# Estimates from a network trained on simulations for known or invented materials

ML-HSE06+SOC run on AlAs0.875P0.125/In0.625Al0.375P heterojunction, pseudomorphic on Si0.25Ge0.75(001) (remark: this method failed a lab check) finished: electron barrier from the first layer into the second = 0.2 eV
ML-HSE06+SOC run on GaAs/Si0.25Ge0.71875Sn0.03125 heterojunction, pseudomorphic on Si(001) (remark: this method failed a lab check) finished: electron barrier from the first layer into the second = -0.1 eV